Surrogate-model predictions

## cubic SrSe(100)/orthorhombic SiS$_{2}$(010)
estimated r2SCAN+rVV10 results
work of separation: 0.2 J/m2